Values estimated by a neural network for real and hypothetical materials

Au(001)–ZnF₂(100) (rutile structure) interface
functional: ML-r2SCAN+rVV10 with HSE06 band edges
electron barrier: 1.15 eV

tetragonal PdSe(001)/t-HfO₂(001) interface
functional: ML-r2SCAN+rVV10
remark: this method failed a lab check
work of separation: 0.62 J/m²

Ge1 Li3 O4 Rb1(001) slab (P-1, #2), from the bulk band edges
functional: ML-DFT-HSE06
ionization energy: 5.61 eV

NiTiGe2O7 (P1)
functional: ML-r2SCAN+U
remark: without LO-TO splitting
highest zone-center phonon: 868 cm⁻¹

In₀.₅₆₂₅Ga₀.₄₃₇₅As₀.₂₅P₀.₇₅/GaAs₀.₃₇₅Sb₀.₆₂₅ on a (001) InP substrate
functional: ML-HSE06+SOC
remark: this method failed a lab check
electron barrier from the first layer into the second: 0.19 eV

Pb2GaNbO6 (R3)
functional: ML-DFT-r2SCAN
hole mass: 1.05 m_e

Ag1 Al24 O36 (P2/m, #10)
functional: ML-DFT-r2SCAN
formation energy: -3.19 eV per atom

amorphous Si22.8Ca18.6O47.5N11.1
functional: ML-DFT-r2SCAN
remark: a learned potential made the glass
static dielectric constant: 9.5